Approximate values: calculated results with some random noise added.

For the unrelaxed work of separation of the crystalline Al<sub>3</sub>Ta–ZrO<sub>2</sub> interface, interfacial oxygen 7 nm⁻² (remark: a learned potential made the glass), approximate r2SCAN yields 3.07 J/m².
In the approximate r2SCAN description of the W<sub>3</sub>Re–Al<sub>2</sub>O<sub>3</sub> interface (remark: a learned potential made the glass), the unrelaxed work of separation is 2.3 J/m².
Estimated unrelaxed work of separation for the Ta<sub>3</sub>W–HfO<sub>2</sub> interface (remark: a learned potential made the glass) (approximate r2SCAN): about 3.12 J/m².
Note that the approximate r2SCAN unrelaxed work of separation for crystalline Mo3WN4 on amorphous Al2O3 with 4.5 O/nm² between them (remark: a learned potential made the glass) is 3.18 J/m².
Note on the VTe<sub>2</sub>/MoSe<sub>2</sub> monolayer contact: unrelaxed work of separation with approximate r2SCAN+rVV10 is about 0.43 J/m².
For the unrelaxed work of separation of the largely disordered PbTi–ZrO<sub>2</sub> interface, interfacial oxygen 7 nm⁻² (remark: a learned potential made the glass), approximate r2SCAN yields about 3.56 J/m².
For reference, the approximate r2SCAN unrelaxed work of separation for the SbZr–SiO<sub>2</sub> interface (remark: a learned potential made the glass) is about 0.07 J/m².
Q: What is the approximate r2SCAN+rVV10 unrelaxed work of separation for monolayer α-In2Se3 (octahedral In down) on Ru(10-11) (remark: the sheet didn't stay whole)? A: 3.50 J/m².
The approximate r2SCAN unrelaxed work of separation for the Mo<sub>3</sub>Au–ZrO<sub>2</sub> interface (remark: a learned potential made the glass) is about 2.2 J/m².
Note on the crystalline WN–Al<sub>2</sub>O<sub>3</sub> interface, interfacial oxygen 4.5 nm⁻² (remark: a learned potential made the glass): unrelaxed work of separation with approximate r2SCAN is 2.5 J/m².
For monolayer phosphorene on Ru(10-10) (remark: the sheet didn't stay whole), we find the approximate r2SCAN+rVV10 unrelaxed work of separation to be about 5.51 J/m².
The approximate r2SCAN data give the unrelaxed work of separation for the Ga<sub>3</sub>Hf–SiO<sub>2</sub> interface (remark: a learned potential made the glass) as about 0.21 J/m².
Within the approximate r2SCAN+rVV10 approximation, the unrelaxed work of separation for the In(001)/MoSSe monolayer (S side down) contact takes the value about 0.6 J/m².
Our approximate r2SCAN estimate of the unrelaxed work of separation for the largely disordered Au<sub>3</sub>Zr–Al<sub>2</sub>O<sub>3</sub> interface (remark: a learned potential made the glass) is about 3.2 J/m².
Checked the approximate r2SCAN unrelaxed work of separation for the Tc<sub>3</sub>Ru–Al<sub>2</sub>O<sub>3</sub> interface (remark: a learned potential made the glass) and got about 2.0 J/m².
